Approximate values: calculated results with some random noise added.

If approximate r2SCAN is used for the Hf_Al–F_O complex in α-Al₂O₃, the resulting transition level ε(0/-1) measured from the VBM is 5.98 eV.
The approximate HSE06 prediction for the shift in band alignment of Si₀.₅Ge₀.₅ with respect to silicon of a substitutional Sn impurity (Ge or Si site) at the Si₀.₅Ge₀.₅-on-Si(001) interface (1.69×10¹⁴/cm²) (remark: the alloy is an ordered stand-in) is 0.0 eV.
Approximate r2SCAN puts the Eb (positive if bound) for (Al_La-Hf_La)[+2] formed from Al_La[+1] + Hf_La[+1] for the Hf_La–Al_La complex in hexagonal La₂O₃ (P3̄m1) (remark: the host may rearrange around Al_La–Hf_La(+2)) at 0.10 eV.
For a system consisting of Os in Ir at 400 K, the approximate r2SCAN minimum segregation energy is about -0.17 eV.
Density functional theory with approximate HSE06 + spin-orbit coupling puts the change in electron Schottky barrier height for silicon contacted by amorphous Ti₀.₅₀Si₀.₅₀ (sample 1) with B in place of Si at site 1 of plane 4 (4 neighboring Si atoms) at about 0.6 eV.
The Ev(semiconductor) - Ev(insulator) that approximate r²SCAN with hybrid band edges assigns to amorphous GeO2 on 3C-SiC (remark: a learned potential made the glass; this method failed its lab check) is about 3.64 eV.
For I-42m Cu2HgGeS4(001) on Fd-3m MgAl2O4(100), we find the approximate r²SCAN+rVV10 with HSE06 band edges Ev(film) - Ev(substrate) to be 2.88 eV.
The approximate PBE0 value of the metastable transition level ε(+4/+3) measured from the VBM for B on Mg's site next to N on O's site in MgO (Fm-3m) (remark: B_Mg–N_O(+4) has rearranged away from the named sites; B_Mg–N_O(+4) may not be converged) is about 2.20 eV.
